Estimates, from a fitted model

For each compound: ML-estimated Debye temperature [K]; ML-estimated bulk modulus B [GPa]; ML-estimated average atomic volume [Å³]
Au₃KF₁₀: 159, 18.7, 15.58
As₁₄Ru₃: 396, 119, 18.48
Mn2Si4O: 601, 145, 12.71
C₁₄S₆N₂Cl₁₈: 172, 8.1, 21.0
NiGa₆TiO₁₂: 570, 193, 10.36
Cu₄TmTe (F4̄3m): 243, 94, 16.54
AuP₂Y: 281, 104, 18.67
Sr0.25Ca0.75Al2Ge2: 356, 62, 22.0